# Predictions of a model fitted to DFT for real and hypothetical materials (not simulated directly)

[ML-r²SCAN with HSE06's shift] glassy Zr0.57Al0.37Lu0.06O1.53N0.17 (remark: a learned potential made the glass; this method failed a lab check): predicted Tauc gap = 4.27 eV
[ML-r²SCAN with HSE06's shift] glassy 73.1TiO2-19.8Ta2O5-7.2SiO2 (mol%) (remark: a learned potential made the glass; this method failed a lab check): predicted Tauc gap = 4.19 eV
[ML-r²SCAN with HSE06's shift] amorphous Sc46As14Se40 (remark: a learned potential made the glass; this method failed a lab check): predicted Tauc gap = 2.30 eV
[ML-r²SCAN with HSE06's shift] amorphous Fe57Hf35Bi8 oxide (remark: a learned potential made the glass; this method failed a lab check): predicted Tauc gap = 4.00 eV
[ML-r²SCAN with HSE06's shift] amorphous Bi55Nb30Zr15 oxide (remark: a learned potential made the glass; this method failed a lab check): predicted Tauc gap = 3.66 eV
[ML-r²SCAN with HSE06's shift] glassy 87SiO2-13BaO (mol%) (remark: a learned potential made the glass; this method failed a lab check): predicted Tauc gap = 6.64 eV
[ML-r²SCAN with HSE06's shift] amorphous Si74Ca16Al10 oxide (remark: a learned potential made the glass; this method failed a lab check): predicted Tauc gap = 6.90 eV
[ML-r²SCAN with HSE06's shift] amorphous Si48Ca31W13Mo8 oxide (remark: a learned potential made the glass; this method failed a lab check): predicted Tauc gap = 4.50 eV